Estimated by a model fitted to DFT

Au (001)/ZnTiO3 (10−14) stack by ML-estimated r²SCAN+rVV10 (remark: this method failed a lab check: a work of adhesion's change between two substrates) → interfacial work of separation 0.8 J m-2
AgAlSe2 (101)/ZnFe2O4 (100) interface by ML-estimated r²SCAN+rVV10 → interfacial work of separation 1.9 J m-2
BaMoO3 (110)/Ni3Si (110) interface by ML-estimated r²SCAN+rVV10 → interfacial work of separation 1.9 J m-2
Fm-3m KBr(100) on F-43m YNiBi(100) by ML-estimated r²SCAN+rVV10 → interfacial work of separation 0.7 J m-2